Estimates, from a fitted model

# ML-estimated band gap [eV]; ML-estimated Debye temperature [K]; ML-estimated optical dielectric constant; ML-estimated room-temperature thermal conductivity [W/(m K)]; ML-estimated enthalpy of formation [eV per atom]
GaN4O4Cl3: 3.76 189 2.7 1.81 -0.38
NdTlS2: 2.06 204 7.0 1.23 -1.65
Li2FeTiO4: 1.51 595 4.9 2.80 -2.52
In2CeO5 [Pnma]: 3.08 420 4.6 3.81 -2.53
AgB3P2S10: 2.77 247 5.1 2.01 -0.41
Nb1.4Ta0.6NiO6 [P42/mnm]: 2.99 513 5.4 3.06 -2.57
Ba1.3Eu0.001ClI0.699: 2.05 156 4.0 2.06 -2.32
monoclinic double perovskite Sr2HoNbO6: 3.89 449 4.2 2.41 -3.42